Approximate values from a learned model for real and hypothetical materials

MgH2Se2O8 (P21/c) | ML-HSE06 hybrid DFT | predicted electronic band gap 5.74 eV